About these data: all values are estimated by a machine-learned model of the named method and are neither calculated nor measured. Some random noise has been added.

Entry for an interstitial S atom with a single Zr interstitial as its nearest neighbour in AlAs (remark: all defects neutral): ML-estimated HSE06 binding energy = 1.97 eV.
Applied to O at an interstitial site and C on the S sublattice in adjacent positions in the MoS2 (P63/mmc) lattice, ML-estimated HSE06 gives the neutral-pair binding energy (positive when the pair is more stable than its separate neutral parts) as about 2.3 eV.
The ML-estimated HSE06 value of the pair binding strength (energy by which the neutral pair lies below its separate neutral constituents) for the nearest-neighbour pair of one Cl atom in an interstitial position and substitutional Be in C is about 6.5 eV.
Our ML-estimated HSE06 estimate of the neutral-state binding energy for the first-neighbour pair formed by Se at a site normally held by As and an interstitial Na atom in In0.5Ga0.5As, with In and Ga in alternate (001) planes (the real alloy is mostly random) is 0.5 eV.
The binding energy (separated minus paired, all defects neutral) that ML-estimated HSE06 assigns to the N_O substitutional defect and Zr at a site normally held by In on neighbouring sites in bixbyite In2O3 is about 2.2 eV.
The ML-estimated HSE06 functional places the neutral-state binding energy for Ca substituting for Mg next to an extra Ni atom between lattice sites in rock-salt MgO at 1.7 eV.
Applied to vanadium on the Si sublattice directly beside As at a site normally held by C in 3C-SiC (remark: all defects neutral), ML-estimated HSE06 gives the defect-pair binding energy as about 1.06 eV.
ML-estimated HSE06 defect binding energy (pair and separate parts all uncharged, positive means bound) for the H_C substitutional defect as a nearest neighbour of the Ti interstitial in 4H-SiC: 4.16 eV.
The short answer is that the ML-estimated HSE06 binding energy (cost of moving the two defects far apart, all species neutral) for the product of an extra Cl atom between lattice sites falling into the P monovacancy in zinc-blende InP is about 4.07 eV.
The ML-estimated HSE06 pairing energy (isolated neutral defects minus neutral pair, positive if bound) for a single Fe adatom directly beside an extra Hf atom on the monolayer in monolayer MoTe2 is about 0.4 eV.
System: the 1NN complex of Na on the Te sublattice with one O atom adsorbed on the sheet in monolayer MoTe2; functional: ML-estimated HSE06; neutral-pair binding energy: about 2.9 eV.
